Surrogate-model predictions

Task: estimate the estimated hybrid DFT (HSE06) result for a defect pair of a F-on-O substitution and Be in an interstitial position (F_O–Beᵢ) in monoclinic zirconium oxide (P2₁/c).
Answer: pairing energy (EF = Ev + Eg/2, > 0 is attractive) -0.36 eV

Task: estimate the ML-hybrid DFT (HSE06) result for Sn on Al's site next to Y on Al's site in alpha-Al2O3 (R-3c) (remark: shallow levels aren't counted).
Answer: transition level (+1/-1) above Ev 5.73 eV

Q: What does ML-predicted hybrid DFT (HSE06) give for a defect pair of a B-on-C substitution and a Be-on-Si substitution (B_C–Be_Si) in 3C-carborundum (F-43m)?
A: The pairing energy (B_C[0] + Be_Si[0] ⇌ (B_C-Be_Si)[0], > 0 is attractive) is 1.7 eV.